# Learned estimates of DFT results for possibly hypothetical materials (not simulated directly)

crystal & space group & functional & static permittivity \\
\hline
Zr$_{3}$VSbW$_{6}$O$_{29}$ & P$\bar{1}$ & ML-r2SCAN+rVV10 & 16.8 \\
CaSiTeO$_{6}$ & P$\bar{3}$1c & ML-r²SCAN & 8.9 \\
YLaO$_{2}$Se & P2$_{1}$/m & ML-HSE06 & 15.8 \\
SrAg2SnSe4 & I222 & ML-r2SCAN and r2SCAN+rVV10 & 14.6 \\